Rough figures, taken from calculations and perturbed at random

Within approximate DFT-HSE06, Ca at the Hf position next to S at the O position in m-hafnium oxide (remark: Ca_Hf–S_O(+4) may not be converged) is found to have a (+2/+4) defect level above the top of the valence band of 1.33 eV.